## interface between a-Y$_{0.9}$Ga$_{0.1}$O$_{1.5}$ and 3C-SiC
ML-r2SCAN with hybrid band edges results
remark: a learned potential made the glass; this method failed a lab check
electron barrier: 2.6 eV

## Nb3Ir on ZnO(000-1)
ML-r2SCAN with HSE06 band edges results
remark: this method failed a lab check
electron barrier: 0.2 eV

## NbCrInO$_7$ (R-3)
ML-HSE06, on the structure from r2SCAN results
electronic permittivity in HSE06: 4.0

## W$_4$HfTe$_8$ (F-43m)
ML-r2SCAN results
hole mass: 2.2 m_e

## La$_9$Sb$_3$PN$_2$ (Imm2)
ML-r2SCAN+rVV10 results
formation energy: -1.3 eV per atom

## Dy2Tm3S6 (C2/m), (001) surface
ML-r2SCAN results
surface energy: 1.0 J/m²

## Zr$_5$V$_3$N$_2$ (010) surface (Ibam)
ML-r2SCAN results
work function: 3.6 eV

## NF$_3$·3HF (001) surface (P1)
ML-r2SCAN+rVV10 results
ionization potential: 9.5 eV

## In$_3$Ir$_2$ (01-13) surface (P-3m1)
ML-r2SCAN results
work function: 4.5 eV

## InNp3N6 (R3m)
ML-r2SCANh results
remark: without LO-TO splitting
highest zone-center phonon frequency: 682 cm⁻¹

## WLu$_2$Ba$_3$O$_9$ (R-3)
ML-r2SCAN results
electronic permittivity: 4.4

## BaZrO3/BiAl0.5Y0.5O3 on SrZrO3(001)
an ML model of a dielectric-dependent hybrid + SOC results
remark: this method failed a lab check
electron barrier from the first layer into the second: -1.0 eV

## Rb2KHTe (P4/mmm), (001) surface, from the bulk band edges
ML-HSE06 results
ionization potential: 3.4 eV

## a-Si-Ta-O (cation ratio Si:Ta = 85:15)
ML-r2SCAN results
remark: a learned potential made the glass
predicted gap with tail states: 4.5 eV

## CuCaAs (P6$_3$/mmc)
ML-r2SCAN results
bulk modulus: 71 GPa

## CaPdSi (Pnma), Ca and Si on each other's sites, charge: 0
ML-r2SCAN results
energy to exchange two nearby atoms: 2.6 eV